Values estimated by a neural network for materials that may not exist (not simulated directly).

[ML-DFT-r2SCAN] diamond(110)–TaSi2 interface: interface energy = 4.23 J m⁻²